ML estimates for known or invented materials:

[ML-r2SCAN+rVV10 with HSE06 band edges] interface between Tl(0001) and BeO(10−10): n-SBH = 4.7 eV
[ML-r2SCAN+rVV10] Rb3LaAc2Te6 (C2/m), (11-1) surface, from the bulk band edges: ionization potential (IP) = 4.7 eV
[ML-r2SCAN+rVV10] Fm-3m Cu(110) on Fm-3m Rb2S(111) (remark: this method failed a lab check): interface separation energy = 0.6 J/m²
[ML-r2SCAN] MnNiAs (No. 189), neutral vacant As site (Va_As), As-rich: E_form = 1.6 eV